formula  space group  system  method  remark  result
(B,Po)O_x-inserted amorphous SiO2/HfO2 (inserted cations: 75% B, 25% Po)  -  -  ML-r²SCAN  a learned potential made the glass; this method failed a lab check; the HfO2 is largely crystalline  threshold shift -0.756 V
Ba4B6Pd3O18(010) surface  #36  from the bulk band edges  ML-HSE  -  ionization energy 5.79 eV
cubic CaO(100)/monoclinic MgWO4(010) stack  -  -  ML-r2SCAN+rVV10 with HSE06 band edges  -  valence offset (film less substrate) 1.56 eV
MgMn3SnGe3F16  #111  -  ML-r2SCAN+U and HSE06  -  static permittivity 15.7
SiO2/La2O3-doped HfO2 glass (6.3 mol% SiO2 and 5.8 mol% La2O3)  -  -  ML-r²SCAN  a learned potential made the glass  static dielectric constant 18.7
Li3Fe2CrO6  C2/m  (010) surface, from the bulk band edges  ML-r²SCAN  -  ionization energy 4.80 eV
C11H21LaO6  P-1  -  ML-r2SCAN+rVV10  -  mean electron mass 17.4 m_e
β-MnTe2O5  -  -  ML-r2SCAN+U  -  bulk modulus 59 GPa